{"compound": "Ga0.75In0.25Sb/Al0.25In0.75As heterojunction on GaSb(001)", "method": "ML-HSE06 with spin–orbit coupling", "remark": "this method failed a lab check", "electron barrier from the first layer into the second [eV]": -0.48}
{"compound": "In0.1875Ga0.8125As0.3125Sb0.6875/Al0.9375Ga0.0625As0.25P0.75 on InAs(001)", "method": "ML-HSE06 with spin–orbit coupling", "remark": "this method failed a lab check", "electron barrier from the first layer into the second [eV]": -0.04}
{"compound": "GaAs0.5625Sb0.4375/In0.0625Al0.625Ga0.3125As0.875Sb0.125 on InP(001)", "method": "ML-HSE06 with spin–orbit coupling", "remark": "this method failed a lab check", "electron barrier from the first layer into the second [eV]": 0.34}
{"compound": "InSb0.25As0.75/aluminum arsenide heterojunction on InP(110)", "method": "ML-HSE06 with spin–orbit coupling", "remark": "this method failed a lab check", "electron barrier from the first layer into the second [eV]": 0.75}
{"compound": "germanium/Ga0.3125Al0.6875As heterojunction on In0.1875Al0.8125As(001)", "method": "ML-HSE06 with spin–orbit coupling", "remark": "this method failed a lab check", "electron barrier from the first layer into the second [eV]": 0.31}
{"compound": "Cd0.9375Zn0.0625S/indium phosphide heterojunction on Hg0.25Mg0.75Se(001)", "method": "ML-HSE06 with spin–orbit coupling", "remark": "this method failed a lab check", "electron barrier from the first layer into the second [eV]": 0.14}
{"compound": "Si0.125Ge0.875/Si0.1875Ge0.8125 on Ge(001)", "method": "ML-HSE06 with spin–orbit coupling", "remark": "this method failed a lab check", "electron barrier from the first layer into the second [eV]": -0.02}
{"compound": "In0.125Al0.3125Ga0.5625P/AlP0.9375As0.0625 heterojunction on GaAs(110)", "method": "ML-HSE06 with spin–orbit coupling", "remark": "this method failed a lab check", "electron barrier from the first layer into the second [eV]": -0.34}